A fitted model's guesses for materials that may not exist (not simulated directly):

ML-r²SCAN predicts that tetragonal Nb2RhZr9 (space group P4/mmm) has a ρ0λ along the best axis of 9.4 ×10⁻¹⁶ Ω m².
ML-r²SCAN predicts that Y3PdIn2 (space group P4/mmm) has a ρ0λ along the best axis of 16.8 ×10⁻¹⁶ Ω m².
ML-r²SCAN gives tetragonal YScTc2 (space group I4/mcm) a ρ0λ along the best axis of 10.3 ×10⁻¹⁶ Ω m².
ML-r²SCAN predicts that orthorhombic NbMnPt2 (space group Pmmm) has a ρ0λ along the best axis of 12.0 ×10⁻¹⁶ Ω m².
ML-r²SCAN gives trigonal BaLaPd6 (space group P3m1) a ρ0λ along the best axis of 21.9 ×10⁻¹⁶ Ω m².
ML-r²SCAN gives orthorhombic Y12Lu5P3Se6S5 (space group Pmc21) a ρ0λ along the best axis of 20.4 ×10⁻¹⁶ Ω m².
ML-r²SCAN predicts that VBe2TbB4 (space group Pmmm) has a ρ0λ along the best axis of 19.7 ×10⁻¹⁶ Ω m².
ML-r²SCAN predicts that tetragonal Mg2GdGeO (space group P4/mmm) has a ρ0λ along the best axis of 20.0 ×10⁻¹⁶ Ω m².